{"formula": "HfTiNb2", "sg": "F-43m", "xc": "ML-DFT-r2SCAN", "universal anisotropy index A^U": 0.53}
{"formula": "Ba9Y3AsPt3Se2", "sg": "#19", "xc": "ML-DFT-r2SCAN", "universal anisotropy index A^U": 0.33}
{"formula": "NiBi2O6", "sg": "#60", "xc": "ML-DFT-r2SCAN", "universal anisotropy index A^U": 0.46}
{"formula": "Ga4Cu3", "sg": "#164", "xc": "ML-DFT-r2SCAN", "universal anisotropy index A^U": 0.98}
{"formula": "KGaSe2S2", "sg": "#1", "xc": "ML-r²SCAN+rVV10", "universal anisotropy index A^U": 2.07}
{"formula": "Fe6Al", "sg": "R-3m", "xc": "ML-DFT-r2SCAN", "universal anisotropy index A^U": 3.0}
{"formula": "Ta3MnSe6", "sg": "#182", "xc": "ML-DFT-r2SCAN", "universal anisotropy index A^U": 0.54}
{"formula": "TiScMnO5", "sg": "#61", "xc": "ML-r²SCAN+U", "universal anisotropy index A^U": 0.41}
{"formula": "Y2ZnIr4P3", "sg": "P-4m2", "xc": "ML-DFT-r2SCAN", "universal anisotropy index A^U": 0.172}
{"formula": "La4NiSb5", "sg": "P1", "xc": "ML-r²SCAN+rVV10", "universal anisotropy index A^U": 0.73}
{"formula": "Ti7Mg2O16", "sg": "#148", "xc": "ML-DFT-r2SCAN", "universal anisotropy index A^U": 0.63}
{"formula": "PdAgTlS4", "sg": "#13", "xc": "ML-r²SCAN+rVV10", "universal anisotropy index A^U": 1.71}
{"formula": "SrTi8Ga4", "sg": "I4/mmm", "xc": "ML-DFT-r2SCAN", "universal anisotropy index A^U": 0.64}
{"formula": "Sn3AlLa4", "sg": "#25", "xc": "ML-DFT-r2SCAN", "universal anisotropy index A^U": 0.86}
{"formula": "ZnRu6P4", "sg": "#187", "xc": "ML-DFT-r2SCAN", "universal anisotropy index A^U": 0.205}
{"formula": "AgNa2As", "sg": "#67", "xc": "ML-r²SCAN+rVV10", "universal anisotropy index A^U": 1.01}
{"formula": "Ba2Rb3F7", "sg": "#5", "xc": "ML-r²SCAN+U", "universal anisotropy index A^U": 0.73}
{"formula": "Bi3Cu3Ca3Br6O4F8", "sg": "#1", "xc": "ML-DFT-r2SCAN", "universal anisotropy index A^U": 1.41}
{"formula": "CuSmBaS3", "sg": "#63", "xc": "ML-DFT-r2SCAN", "universal anisotropy index A^U": 1.27}
{"formula": "Si2GeF12", "sg": "#2", "xc": "ML-DFT-r2SCAN", "universal anisotropy index A^U": 1.45}
{"formula": "Ni3Ta", "sg": "#194", "xc": "ML-DFT-r2SCAN", "universal anisotropy index A^U": 0.227}
{"formula": "Si14H32Cl2O8P2", "sg": "P-1", "xc": "ML-r²SCAN+rVV10", "universal anisotropy index A^U": 1.99}
{"formula": "NbTaAgSe4", "sg": "#156", "xc": "ML-r²SCAN+rVV10", "universal anisotropy index A^U": 4.6}
{"formula": "La15ZnIn3Ge2S32", "sg": "I4/mmm", "xc": "ML-DFT-r2SCAN", "universal anisotropy index A^U": 0.170}
{"formula": "BaSr2Co5", "sg": "P63/mmc", "xc": "ML-DFT-r2SCAN", "universal anisotropy index A^U": 1.91}
{"formula": "Co2AsF6", "sg": "#12", "xc": "ML-r²SCAN+rVV10", "universal anisotropy index A^U": 3.5}
{"formula": "Tm2La4Se6O3", "sg": "#4", "xc": "ML-DFT-r2SCAN", "universal anisotropy index A^U": 0.32}
{"formula": "SnTh", "sg": "#225", "xc": "ML-DFT-r2SCAN", "universal anisotropy index A^U": 2.62}
{"formula": "Ga4AuIrY2", "sg": "#38", "xc": "ML-DFT-r2SCAN", "universal anisotropy index A^U": 0.64}
{"formula": "GaMnGeO5", "sg": "#58", "xc": "ML-r²SCAN+U", "universal anisotropy index A^U": 0.96}
{"formula": "In3S4", "sg": "#139", "xc": "ML-DFT-r2SCAN", "universal anisotropy index A^U": 0.48}
{"formula": "ordered Pr2HgTe1.5Se2S0.5", "sg": "#166", "xc": "ML-r²SCAN+rVV10", "universal anisotropy index A^U": 1.14}